Machine-learning estimates for known or invented materials (not simulated directly):

We ran ML-r2SCAN+U, with HSE06's ε∞ on MoMn(CO3)2 (R-3) and found that its total (electronic + ionic) dielectric constant is 9.2.
We ran ML-r2SCAN+U, with PBEsol+U's ε∞ on FeSi6SbO16 (Pmmm) and found that its total (electronic + ionic) dielectric constant is 14.0.
We ran ML-r²SCAN on Pr2SmS2Br3O (R-3m) and found that its total (electronic + ionic) dielectric constant is 10.9.
We ran ML-r2SCAN and r2SCAN+rVV10 on Ba2LaAg5S6 (C2/m) and found that its total (electronic + ionic) dielectric constant is 14.7.
We ran ML-r2SCAN and HSE06 on La3MnScS7 (P6_3) and found that its total (electronic + ionic) dielectric constant is 19.8.
We ran ML-r²SCAN on SrZn(BO3)F (P-6) and found that its total (electronic + ionic) dielectric constant is 9.5.
We ran ML-B3LYP on Li6Cu6Si5S14 (I-42m) and found that its total (electronic + ionic) dielectric constant is 8.0.
We ran ML-HSE on C14H20N2O4 (P-6) and found that its total (electronic + ionic) dielectric constant is 3.65.
We ran ML-r2SCAN and r2SCAN+rVV10 on CdZn2Te3 (Cc) and found that its total (electronic + ionic) dielectric constant is 10.4.
We ran ML-r²SCAN on CaTh(AsO4)2 (I-4m2) and found that its total (electronic + ionic) dielectric constant is 10.3.
When Dy2FeAsO7 (Imma) is calculated with ML-r2SCAN+U+rVV10 and HSE06, the total (electronic + ionic) dielectric constant is 21.8.
We ran ML-r2SCAN+U and HSE06 on Fe3Co2Pt4Au9O18 (P1) and found that its total (electronic + ionic) dielectric constant is 12.2.
We ran ML-r2SCAN and r2SCAN+rVV10 on LaBiSnS5 (Pnma) and found that its total (electronic + ionic) dielectric constant is 26.4.
When FrKNaSb (P-3m1) is calculated with ML-r2SCAN and r2SCAN+rVV10, the total (electronic + ionic) dielectric constant is 12.4.
We ran ML-r2SCAN+U and HSE06 on Fe(AgO3)Cl (P2_1/c) and found that its total (electronic + ionic) dielectric constant is 13.8.
When NdCdPO (P4/nmm) is calculated with ML-r²SCAN, the total (electronic + ionic) dielectric constant is 24.3.